Task: estimate the ML-r2SCAN+rVV10 result for monoclinic Fr<sub>2</sub>AgPSe<sub>2</sub>S<sub>2</sub> [#8].
Answer: hole mass 1.27 mₑ